{"compound": "potassium dichloroiodate (KICl₂)", "space_group": "R3̄m, rhombohedral", "method": "ML-r²SCAN and r²SCAN+rVV10", "static dielectric constant": 8}
{"compound": "YGeF₇", "space_group": "P2₁, monoclinic", "method": "ML-r2SCAN", "electron effective mass [m_e]": 0.8}
{"compound": "Si(001)–ZrGa₂ interface, with Te segregated at the interface", "method": "ML-r²SCAN with HSE06 band edges", "remark": "this method failed a lab check", "electron barrier [eV]": 0.2}
{"compound": "Y₂F₃Al₅", "space_group": "Cmc2₁, orthorhombic", "method": "ML-r2SCAN", "plasma frequency [eV]": 2.4}
{"compound": "BiMoO₄F (201̄) surface", "space_group": "C2/m, monoclinic", "method": "ML-r2SCAN", "surface energy [J/m2]": 0.3}
{"compound": "melt-quenched amorphous Ta₀.₇₄Ge₀.₂₁Ti₀.₀₅O₂.₃₇", "method": "ML-r²SCAN+rVV10", "remark": "a learned potential made the glass", "density [g/cm³]": 6.7}
{"compound": "F-terminated diamond(110)–LaOs₂ interface", "method": "ML-r²SCAN with HSE06 band edges", "remark": "this method failed a lab check", "electron barrier [eV]": 0.7}
{"compound": "La₅Sb₂N (011) surface", "space_group": "Pbam, orthorhombic", "method": "ML-r²SCAN+rVV10", "surface energy [J/m2]": 0.9}
{"compound": "amorphous Si83Ca10Ba7 oxynitride with 58% N", "method": "ML-r²SCAN+rVV10", "remark": "a learned potential made the glass", "formation energy [eV/atom]": -1.9}
{"compound": "3C-SiC(001)–Ru₂Si interface", "method": "ML-r2SCAN", "interface energy [J/m²]": 1.6}
{"compound": "LiZn₂ScS₄", "space_group": "P1̄, triclinic", "method": "ML-r²SCAN, averaged at 300 K, over all directions", "mean hole mass [mₑ]": 0.9}
{"compound": "titanium(IV) nitride (Ti₃N₄)", "space_group": "I4̄3d, cubic", "system": "nitrogen self-interstitial (Nᵢ)", "method": "ML-HSE06", "remark": "further charges may be stable", "transition level above valence band (0/-1) [eV]": 0.5}
{"compound": "film of V₂B₃(010) on Cu₂MgSiSe₄(010)", "method": "ML-r²SCAN+rVV10 with HSE06 band edges", "remark": "this method failed a lab check", "electron barrier [eV]": 1.0}
{"compound": "amorphous Zr49Sr36Hf15 oxide", "method": "ML-r²SCAN with HSE06's shift", "remark": "a learned potential made the glass; this method failed a lab check", "predicted Tauc gap [eV]": 5.3}
{"compound": "SrBiO₃(101̄) covered by NdTe(100)", "method": "ML-r²SCAN+rVV10", "remark": "this method failed a lab check", "work of separation [J/m²]": 3.1}
{"compound": "NaVTeO6", "space_group": "Cm", "method": "ML-r2SCAN", "electron effective mass [m_e]": 2.1}